crystal	functional	remark	result
Ge0.42Ta0.32Sc0.26O2.03 glass	ML-r2SCAN meta-GGA	a learned potential made the glass	estimated band gap (tail states included) 3.8 eV
Si0.61Mg0.32Sr0.07O1.61 glass	ML-r2SCAN meta-GGA	a learned potential made the glass	estimated band gap (tail states included) 4.4 eV
Ga0.37Sb0.23Te0.1Se0.3 glass	ML-HSE06 hybrid DFT	a learned potential made the glass	estimated bandgap without tail states 1.8 eV
amorphous Y53As47 oxynitride with 37% N	ML-HSE06 hybrid DFT	a learned potential made the glass	estimated band gap (tail states included) 3.6 eV
Ge0.09As0.42Sb0.1Te0.32Se0.07 glass	ML-r2SCAN+D3	a learned potential made the glass	estimated bandgap without tail states 1.1 eV
amorphous Ge23As19Ga13S45	ML-r2SCAN+D3	a learned potential made the glass	estimated bandgap without tail states 1.7 eV
amorphous Sb94Sc6 oxynitride with 5% N	ML-r2SCAN meta-GGA	a learned potential made the glass	estimated band gap (tail states included) 2.2 eV
Si0.14Sb0.35Se0.23S0.28 glass	ML-r2SCAN+D3	a learned potential made the glass	estimated bandgap without tail states 1.6 eV
Si0.64Ga0.24Mg0.12O1.76 glass	ML-r2SCAN meta-GGA	a learned potential made the glass	estimated band gap (tail states included) 4.0 eV
amorphous Al39Y26S22Ta13 oxide	ML-HSE06 hybrid DFT	a learned potential made the glass	estimated band gap (tail states included) 5.3 eV
Ge0.43Si0.06Se0.51 glass	ML-HSE06 hybrid DFT	a learned potential made the glass	estimated bandgap without tail states 1.9 eV
amorphous Ta45Si34Ti21 oxynitride with 28% N	ML-r2SCAN meta-GGA	a learned potential made the glass	estimated band gap (tail states included) 2.3 eV
amorphous Sb24Te71Se5	ML-r2SCAN+D3	a learned potential made the glass	estimated bandgap without tail states 0.9 eV
Si0.81Sc0.08Ti0.06La0.05O1.94 glass	ML-r2SCAN meta-GGA	a learned potential made the glass	estimated band gap (tail states included) 3.7 eV
amorphous As12Si18Te54Se16	ML-r2SCAN+D3	a learned potential made the glass	estimated bandgap without tail states 1.3 eV
amorphous Sb28Y15Te57	ML-HSE06 hybrid DFT	a learned potential made the glass	estimated bandgap without tail states 1.5 eV
As0.13Sb0.15Se0.72 glass	ML-HSE06 hybrid DFT	a learned potential made the glass	estimated bandgap without tail states 1.7 eV
lanthanum silicon strontium oxynitride glass (Si/(La+Si+Sr) = 0.41, Sr/(La+Si+Sr) = 0.06, N/(N+O) = 0.19)	ML-r2SCAN meta-GGA	a learned potential made the glass	estimated band gap (tail states included) 3.4 eV
Si0.54Y0.27Sr0.19O1.68 glass	ML-r2SCAN meta-GGA	a learned potential made the glass	estimated band gap (tail states included) 4.6 eV
amorphous Si35Ti33La32 oxide	ML-r2SCAN meta-GGA	a learned potential made the glass	estimated band gap (tail states included) 3.4 eV
Mg0.6Si0.3Ti0.1O1.4 glass	ML-HSE06 hybrid DFT	a learned potential made the glass	estimated band gap (tail states included) 4.7 eV
amorphous As41Sr34Ti25 oxide	ML-r2SCAN meta-GGA	a learned potential made the glass	estimated band gap (tail states included) 3.3 eV
amorphous Sr50Al27Si23 oxide	ML-HSE06 hybrid DFT	a learned potential made the glass	estimated band gap (tail states included) 5.0 eV
amorphous Zn74Y10Sr8Si8 oxide	ML-r2SCAN meta-GGA	a learned potential made the glass	estimated band gap (tail states included) 2.8 eV
amorphous As31Sb16Se53	ML-r2SCAN+D3	a learned potential made the glass	estimated bandgap without tail states 1.6 eV
La0.41Y0.31Si0.28O1.64 glass	ML-HSE06 hybrid DFT	a learned potential made the glass	estimated band gap (tail states included) 5.4 eV
La0.48Al0.38Te0.14O1.57 glass	ML-HSE06 hybrid DFT	a learned potential made the glass	estimated band gap (tail states included) 4.6 eV
silicon aluminum titanium oxynitride glass (Al/(Si+Al+Ti) = 0.07, Ti/(Si+Al+Ti) = 0.05, N/(N+O) = 0.31)	ML-HSE06 hybrid DFT	a learned potential made the glass	estimated band gap (tail states included) 3.4 eV
amorphous Ge21Sb26Si6Te47	ML-r2SCAN+D3	a learned potential made the glass	estimated bandgap without tail states 1.0 eV
amorphous As24Sb15Ge43Te18	ML-r2SCAN+D3	a learned potential made the glass	estimated bandgap without tail states 1.1 eV
amorphous As53Ta47 oxide	ML-r2SCAN meta-GGA	a learned potential made the glass	estimated band gap (tail states included) 3.5 eV
Si0.54Y0.46O1.77 glass	ML-r2SCAN meta-GGA	a learned potential made the glass	estimated band gap (tail states included) 4.7 eV